Ba2Mg3In4Ga (#115) was studied in ML-r²SCAN (remark: probably metallic, and in good metals electrons carry most of the heat), where its minimum lattice thermal conductivity equals 0.45 W/(m·K).
Within ML-r²SCAN, CaPd5Si (#123) (remark: probably metallic, and in good metals electrons carry most of the heat) is found to have a minimum lattice thermal conductivity of 0.82 W/(m·K).
Ni24Ge3Sb3AsP (#156) was studied in ML-r²SCAN (remark: probably metallic, and in good metals electrons carry most of the heat), where its minimum lattice thermal conductivity equals 1.2 W/(m·K).
SiPb4O8 (R-3m) was studied in ML-r²SCAN+U, where its minimum lattice thermal conductivity equals 0.80 W/(m·K).
Within ML-r²SCAN, VCd2W2Mo4 (C2/m) (remark: probably metallic, and in good metals electrons carry most of the heat) is found to have a minimum lattice thermal conductivity of 0.9 W/(m·K).
Within ML-r²SCAN+U, Co3Mo(SO4)4 (#36) is found to have a minimum lattice thermal conductivity of 1.3 W/(m·K).
PaNiAg4 (#63) was studied in ML-r²SCAN (remark: probably metallic, and in good metals electrons carry most of the heat), where its minimum lattice thermal conductivity equals 0.59 W/(m·K).
Within ML-r²SCAN+rVV10, Mg2Ca2Sb2O (#139) is found to have a minimum lattice thermal conductivity of 0.82 W/(m·K).
Within ML-r²SCAN, BaCuPdPt (#6) (remark: probably metallic, and in good metals electrons carry most of the heat) is found to have a minimum lattice thermal conductivity of 0.48 W/(m·K).
Within ML-r²SCAN, Pr2Hf4Ge5Sb10Pt9 (#72) is found to have a minimum lattice thermal conductivity of 0.59 W/(m·K).
Within ML-r²SCAN, Zr5Co2Pt (#140) (remark: probably metallic, and in good metals electrons carry most of the heat) is found to have a minimum lattice thermal conductivity of 0.61 W/(m·K).
BiCdO2At (#11) was studied in ML-r²SCAN+rVV10, where its minimum lattice thermal conductivity equals 0.41 W/(m·K).
LiCo4P12 (#204) was studied in ML-r²SCAN (remark: probably metallic, and in good metals electrons carry most of the heat), where its minimum lattice thermal conductivity equals 1.8 W/(m·K).
Within ML-r²SCAN, La4Bi2Pd (#122) (remark: probably metallic, and in good metals electrons carry most of the heat) is found to have a minimum lattice thermal conductivity of 0.36 W/(m·K).
CrAsP (#12) was studied in ML-r²SCAN (remark: probably metallic, and in good metals electrons carry most of the heat), where its minimum lattice thermal conductivity equals 1.3 W/(m·K).
Y4Mg5Sc (#123) was studied in ML-r²SCAN (remark: probably metallic, and in good metals electrons carry most of the heat), where its minimum lattice thermal conductivity equals 0.66 W/(m·K).
Sr6Al4GeIrRh2 (#59) was studied in ML-r²SCAN (remark: probably metallic, and in good metals electrons carry most of the heat), where its minimum lattice thermal conductivity equals 0.50 W/(m·K).
Within ML-r²SCAN, Mn3Ga2Ni (#65) (remark: probably metallic, and in good metals electrons carry most of the heat) is found to have a minimum lattice thermal conductivity of 1.0 W/(m·K).
MnCr4N5 (#139) was studied in ML-r²SCAN (remark: probably metallic, and in good metals electrons carry most of the heat), where its minimum lattice thermal conductivity equals 2.5 W/(m·K).
Within ML-r²SCAN, Ta3W2B5 (#15) (remark: probably metallic, and in good metals electrons carry most of the heat) is found to have a minimum lattice thermal conductivity of 1.6 W/(m·K).
ordered TaSi0.875Sn0.125 (#147) was studied in ML-r²SCAN (remark: probably metallic, and in good metals electrons carry most of the heat), where its minimum lattice thermal conductivity equals 1.0 W/(m·K).
Within ML-r²SCAN+rVV10, BaP (P-62m) is found to have a minimum lattice thermal conductivity of 0.44 W/(m·K).
Mn3Nb(PO4)4 (#6) was studied in ML-r²SCAN+U, where its minimum lattice thermal conductivity equals 1.2 W/(m·K).
CuSi4 (#47) was studied in ML-r²SCAN (remark: probably metallic, and in good metals electrons carry most of the heat), where its minimum lattice thermal conductivity equals 1.3 W/(m·K).